# Neural-network predictions for known or invented materials (not calculations)

When the HoHg(111) (Pm$\bar{3}$m)/Cu$_{3}$PSe$_{4}$(010) (Pmn2$_{1}$) interface is calculated with ML-r²SCAN+rVV10 with HSE06 band edges (remark: this method failed a lab check; 4f levels left out), the n-type Schottky barrier height is 0.5 eV.
When paired F-on-O and O-on-F antisites in AuOF in P2$_{1}$/c, No. 14 (charge: 0) is calculated with ML-r2SCAN meta-GGA, the energy cost of swapping two nearby atoms is 2.1 eV.
When K$_{2}$MgH$_{4}$ (0 0 1) in Pnma, No. 62 is calculated with ML-r2SCAN meta-GGA, the ionization potential (IP) is 4.6 eV.
When RbSnSbTe$_{3}$ in P2$_{1}$/m, No. 11 is calculated with ML-QSGW, the estimated bandgap energy is 1.3 eV.